# Values estimated by a neural network for real and hypothetical materials

crystal, space group, theory, remark, result
amorphous Si0.88Al0.12O0.38N1.04, -, ML-r²SCAN+rVV10, a learned potential made the glass, density (d) 2.94 g/cm³
Na8SrZnPb2S10, No. 14, ML-HSE06+D3, -, predicted energy band gap 1.96 eV